# Output of a DFT surrogate (not first-principles results)

We ran ML-r2SCAN on Ca3Al2P4 (C2/c) (at 300 K) and found that its monoisotopic lattice thermal conductivity is 2.8 W/m-K.
When (CaO)0.9(ZrO2)0.1 glass is calculated with ML-r2SCAN (remark: a learned potential made the glass), the static dielectric constant ε0 is 15.
We ran ML-r2SCAN+rVV10 on Ba6Y17InO32 (barium yttrium indium oxide) (Pm, #6) and found that its mh is 4 m₀.
When YIrSe2S (Pnma, #62) is calculated with ML-HSE06+D3, the estimated bandgap energy is 1.5 eV.
We ran ML-r2SCAN on Si0.94B0.03Ge0.03O0.891N0.729 glass (remark: a learned potential made the glass) and found that its static dielectric constant ε0 is 5.9.
We ran ML-r2SCAN on the (0001) facet of In5La7S7 (indium lanthanum sulfide) (P3m1, #156) and found that its surface formation energy is 0.4 J m-2.
When the (211) surface of AgMgAsO4 (I-4) is calculated with ML-r2SCAN+rVV10, the IP is 6.5 eV.
We ran ML-r2SCAN with hybrid band edges on the a-Mg0.9La0.1O0.64N0.27/Ge interface (remark: a learned potential made the glass; this method failed a lab check) and found that its conduction-band edge of Mg0.9La0.1O0.64N0.27 above that of Ge is 1.3 eV.
We ran ML-r2SCAN on Cr5CoSi2 (chromium cobalt silicide) (P-4m2, #115) (remark: without LO-TO splitting) and found that its ω_max(Γ) is 399 cm-1.
We ran ML-HSE06 on Zn3O2Se (Cmc21, #36) and found that its optical dielectric constant is 4.7.
We ran ML-r2SCAN+rVV10 on LiZn3Ga intermetallic (Cmcm, #63) and found that its bulk modulus is 71 GPa.
We ran ML-r2SCANh on Na3Bi5Te2P6Se19 (P21, #4) and found that its estimated bandgap energy is 2.0 eV.
We ran an ML model of a dielectric-dependent hybrid + spin-orbit coupling on the K0.5Ag0.5Ta0.5Nb0.5O3/KNbO3 interface, coherently strained to (001)-oriented Ca0.5Pb0.5Zr0.5Ge0.5O3 (remark: this method failed a lab check) and found that its valence-band edge of K0.5Ag0.5Ta0.5Nb0.5O3 above that of KNbO3 is 0.2 eV.
We ran ML-r2SCAN on the Rb2Bi6H2C13(2-1-12) surface (P-31m, #162) and found that its r²SCAN adsorption energy of NH3 is -0.8 eV.
We ran ML-r2SCAN with HSE06's shift on Ni48Ge34Te18 glass (remark: a learned potential made the glass; this method failed a lab check) and found that its estimated band gap energy by the Tauc method is 1.9 eV.
When dilute-limit S incorporation in Ir (Im-3m, #229) is calculated with ML-r2SCAN, the solution energy relative to the elemental solute is 2.8 eV.